Machine-learning estimates, not calculations

crystal  symmetry  system  functional  remark  result
h-BN  -  H at an interstitial site paired with B-site Ta  estimated HSE  shallow levels aren't counted  transition level above valence band (+1/0) 3.54 eV
GaN  -  Ga-site Sr paired with Ga-site Ge  ML-estimated HSE  -  binding energy (positive if they attract) (Fermi level at mid-gap) 0.55 eV
HfZrO4  Pc, no. 7  Zr-site Y paired with Hf-site In, chemically ordered alloy  estimated HSE  -  binding energy (positive if they attract) (In_Hf(+1) + Y_Zr(0) → In_Hf–Y_Zr(+1)) 0.83 eV
beta-Si3N4  P63/m, no. 176  N-site O paired with Si-site Ca  estimated HSE  -  binding energy (positive if they attract) (Fermi level at the conduction band's bottom) -1.23 eV
m-ZrO2  -  Zr-site Sr paired with Zr-site Mo  estimated HSE  shallow levels aren't counted  transition level above valence band (0/-1) 3.17 eV
rutile GeO2  -  C at an interstitial site paired with Ge-site Sc  surrogate HSE  -  binding energy (positive if they attract) (Sc_Ge(-1) + C_i(+2) → Sc_Ge–C_i(+1)) 1.4 eV
4H-SiC  -  Si-site vanadium paired with Si-site Ga  ML-predicted HSE  shallow levels aren't counted  transition level above valence band (0/-1) 1.57 eV
alpha-Al2O3  R-3c, no. 167  vanadium at an interstitial site paired with Be at an interstitial site  ML-HSE  -  binding energy (positive if they attract) (Be_i(+2) + vanadium_i(+3) → Be_i–vanadium_i(+5)) -1.65 eV
ZnTe  F-43m  W migration by the interstitial mechanism, zinc-blende, charge +3  ML-HSE  -  migration barrier 1.21 eV
AlN  -  Al-site Re paired with Al-site Li  estimated HSE  shallow levels aren't counted  transition level below conduction band (-1/-2) 1.21 eV
wurtzite BeO  -  V_O-mediated P_O diffusion, -1 charge state  ML-estimated HSE  -  migration barrier 5.14 eV
Si  -  Fe at an interstitial site paired with a substitutional P dopant  surrogate HSE  shallow levels aren't counted  transition level below conduction band (+2/+1) 0.86 eV
ordered zinc-blende SiGe  -  migration of the Se interstitial, neutral  surrogate r²SCAN  -  migration barrier 1.49 eV
C  Fd-3m, no. 227  substitutional Sn dopant paired with a substitutional Bi dopant  ML-HSE  shallow levels aren't counted  transition level above valence band (+2/+1) 0.42 eV
zircon-type ZrSiO4  -  migration of the Hf interstitial, +4 charge state  ML-HSE  -  migration barrier 1.22 eV
cubic In2O3  -  In vacancy paired with In-site Sc  surrogate HSE  shallow levels aren't counted  transition level below conduction band (0/-3) 0.47 eV
Ge  -  Cl at an interstitial site paired with a substitutional Ga dopant  ML-HSE  -  binding energy (positive if they attract) (Ga_Ge(-1) + Cl_i(+1) → Ga_Ge–Cl_i(0)) 0.68 eV
polar orthorhombic HfO2  Pca21, no. 29  Hf-site Sc paired with Hf-site B  surrogate HSE  shallow levels aren't counted  transition level below conduction band (0/-2) 4.66 eV
zircon-type HfSiO4  -  migration of the Mo interstitial, neutral  ML-estimated r²SCAN  -  migration barrier 0.9 eV
alpha-quartz SiO2  P3221  Cu on Si's site next to S on O's site  ML-HSE  -  binding energy (positive if they attract) (Fermi level at the valence band's top) 6.99 eV
beta-Ga2O3  C2/m  Y on Ga's site next to Zn on Ga's site  surrogate HSE  -  binding energy (positive if they attract) (Fermi level at the host's own trapped hole's level) 0.1 eV
zinc-blende GaAs  F-43m  C on As's site next to interstitial F  estimated HSE  shallow levels aren't counted  transition level above valence band (0/-2) 0.76 eV
ZnO  -  Zn-site Be paired with Zn-site Al  ML-estimated HSE  -  binding energy (positive if they attract) (between neutral defects) -0.02 eV
hexagonal La2O3  P-3m1  Cd on La's site next to interstitial Cl  surrogate HSE  -  binding energy (positive if they attract) (Cd_La(-1) + Cl_i(+1) → Cd_La–Cl_i(0)) 0.75 eV